Rough figures, taken from calculations and perturbed at random

formula & case & theory & result \\
\hline
baddeleyite (ZrO2) & Mg in place of one Zr atom next to Ta on the Zr site & approximate HSE06 & transition level below conduction band (-1/-2) 0.55 eV \\
wurtzite GaN & Cd on Ga's site next to Li on Ga's site & approximate HSE06 & E_C − ε(-2/-3) 1.27 eV \\